# ML estimates for real and hypothetical materials

According to ML-r²SCAN+rVV10, PbC2O4 (P-1, no. 2) has a volume of 13.1 Å3/atom.
At the ML-r²SCAN+rVV10 level, Rb6Tl3ClO6 (P2/c) shows a ZPE of 31.2 meV per atom.